Machine-learning estimates for real and hypothetical materials (not calculations):

ScTaW2C4(010) slab (Pnma) / ML-r²SCAN / surface energy γ: 2.74 J/m^2
VSe (2L) / ML-r2SCAN+rVV10 (remark: this method failed a lab check) / ideal work of separation: 0.378 J/m^2
Au(001)/Al-terminated Nb2AlC(0001) / ML-r2SCAN+rVV10 (remark: this method failed a lab check) / work of separation W_sep: 3.51 J/m^2
Ba3Sn13Ge2Rh6 (Cmm2) / ML-r²SCAN / estimated VBM–CBM gap: 0.00 eV
amorphous La54Zr40Ga6 oxide / ML-r²SCAN (remark: a learned potential made the glass) / ε_s: 24.3
CoPd2(10-12) slab (P6_3/mmc) / ML-r²SCAN / work function: 4.74 eV
amorphous La50Si45Y5 oxynitride with 27% N / ML-HSE06 (remark: a learned potential made the glass) / estimated band gap E_g including band-tail states: 4.19 eV
CuTi2O2(PO4)2 (P2_1/c) / ML-r²SCAN / electron band mass: 12.8 m_e